Estimated by a model fitted to DFT

Q: What does ML-predicted DFT (r2SCAN) give for Coᵢ migration in GaAs (q = +2)?
A: The migration barrier is 0.5 eV.

Task: estimate the ML-estimated DFT (r2SCAN) result for Moᵢ migration in fluorite-type CaF₂ in Fm-3m, No. 225 (q = +2).
Answer: migration barrier 1.81 eV

Task: estimate the ML-estimated DFT (r2SCAN) result for V_Zn-mediated Fe_Zn diffusion in ZnSe (q = +1).
Answer: migration barrier 1.66 eV

Q: What does ML-DFT (r2SCAN) give for V_Ge-mediated Nb_Ge diffusion in rutile GeO₂ in P4₂/mnm, No. 136 (q = -3)?
A: The migration barrier is 3.28 eV.

Q: What does ML-estimated DFT (r2SCAN) give for Mn migration by the interstitial mechanism in SiC in P63mc (4H, charge 0)?
A: The migration barrier is 2.29 eV.

Q: What does surrogate DFT (r2SCAN) give for Cu migration by the interstitial mechanism in Sc2O3 in Ia-3 (bixbyite, charge +1)?
A: The migration barrier is 0.89 eV.

Q: What does ML-DFT (r2SCAN) give for Nᵢ migration in rhombohedral LaAlO₃ in R-3c, No. 167 (q = -3)?
A: The migration barrier is 1.63 eV.

Task: estimate the estimated hybrid DFT (HSE06) result for Zrᵢ migration in GaSb (q = +1).
Answer: migration barrier 1.75 eV

Q: What does ML-predicted DFT (r2SCAN) give for V_O-mediated C_O diffusion in tetragonal SnO in P4/nmm, No. 129 (q = 0)?
A: The migration barrier is 1.52 eV.

Task: estimate the ML-predicted hybrid DFT (HSE06) result for Nᵢ migration in rhombohedral YOF in R-3m, No. 166 (q = -1).
Answer: migration barrier 1.53 eV

Task: estimate the surrogate DFT (r2SCAN) result for V_O-mediated N_O diffusion in tetragonal ZrO₂ in P4₂/nmc, No. 137 (q = +1).
Answer: migration barrier 1.12 eV

Q: What does ML-predicted DFT (r2SCAN) give for V_Nb-mediated O_Nb diffusion in Nb?
A: The migration barrier is 1.04 eV.

Task: estimate the estimated DFT (r2SCAN) result for Sb migration by the interstitial mechanism in LiTaO3 in R3c (rhombohedral, charge -1).
Answer: migration barrier 0.76 eV

Task: estimate the ML-predicted hybrid DFT (HSE06) result for Cᵢ migration in MgO (q = +2).
Answer: migration barrier 2.38 eV

Task: estimate the ML-DFT (r2SCAN) result for V_Ga-mediated Na_Ga diffusion in β-Ga₂O₃ in C2/m, No. 12 (q = -5).
Answer: migration barrier 2 eV

Task: estimate the ML-estimated DFT (r2SCAN) result for V_Ta-mediated Pt_Ta diffusion in rock-salt TaC in Fm-3m, No. 225.
Answer: migration barrier 4.45 eV

Task: estimate the ML-estimated DFT (r2SCAN) result for Pdᵢ migration in hexagonal La₂O₃ in P-3m1, No. 164 (q = +4).
Answer: migration barrier 2.04 eV

Q: What does surrogate hybrid DFT (HSE06) give for Mo migration by the interstitial mechanism in GaN in P63mc (wurtzite, charge +1)?
A: The migration barrier is 1.45 eV.

Q: What does ML-estimated DFT (r2SCAN) give for Auᵢ migration in wurtzite BeO in P6₃mc, No. 186 (q = -1)?
A: The migration barrier is 1.04 eV.

Q: What does ML-estimated DFT (r2SCAN) give for Geᵢ migration in CdTe (q = +2)?
A: The migration barrier is 0.71 eV.

Q: What does estimated DFT (r2SCAN) give for Cᵢ migration in ZnO (q = -2)?
A: The migration barrier is 1.41 eV.

Task: estimate the surrogate DFT (r2SCAN) result for V_O-mediated Cl_O diffusion in bixbyite Y₂O₃ in Ia-3, No. 206 (q = +3).
Answer: migration barrier 1.78 eV

Task: estimate the ML-predicted DFT (r2SCAN) result for Wᵢ migration in zircon-type HfSiO₄ in I4₁/amd, No. 141 (q = +3).
Answer: migration barrier 1.06 eV

Q: What does ML-DFT (r2SCAN) give for Taᵢ migration in rutile SnO₂ in P4₂/mnm, No. 136 (q = +1)?
A: The migration barrier is 1.65 eV.

Task: estimate the ML-predicted DFT (r2SCAN) result for Zrᵢ migration in ordered zinc-blende SiGe in F-43m, No. 216 (q = +2).
Answer: migration barrier 1.91 eV

Q: What does ML-predicted DFT (r2SCAN) give for Moᵢ migration in orthorhombic Si₂N₂O in Cmc2₁, No. 36 (q = +1)?
A: The migration barrier is 0.52 eV.

Q: What does ML-estimated DFT (r2SCAN) give for P migration by the interstitial mechanism in HfO2 in Pca21 (polar orthorhombic, charge +3)?
A: The migration barrier is 1.41 eV.

Q: What does estimated DFT (r2SCAN) give for Coᵢ migration in θ-Al₂O₃ in C2/m, No. 12 (q = +1)?
A: The migration barrier is 0.29 eV.

Task: estimate the estimated DFT (r2SCAN) result for Pᵢ migration in ZnTe (q = 0).
Answer: migration barrier 0.57 eV

Q: What does surrogate DFT (r2SCAN) give for N migration by the interstitial mechanism in YF3 in Pnma (orthorhombic, charge +3)?
A: The migration barrier is 0.91 eV.

Task: estimate the estimated hybrid DFT (HSE06) result for Oᵢ migration in GaP (q = -2).
Answer: migration barrier 1.85 eV

Task: estimate the ML-estimated hybrid DFT (HSE06) result for Crᵢ migration in Ge (q = 0).
Answer: migration barrier 0.56 eV